Learned estimates of DFT results (not simulated directly):

[ML-r²SCAN + SOC] cubic Ca₃SrF₈ (No. 221): band gap E_g including spin-orbit coupling (r2SCAN) = 7.70 eV